Predictions of a model fitted to DFT for possibly hypothetical materials

Within ML-r²SCAN, Ca$_{7}$LiGe$_{3}$H$_{3}$ in Pnma is found to have a hole effective mass of 1.04 m_e.

Cr2RuO4 in I41/amd was studied in ML-r²SCAN+U, where its hole effective mass equals 2.82 m_e.

Within ML-r²SCAN, Cs3(SeO4)F in P-43m is found to have a hole effective mass of 8.0 m_e.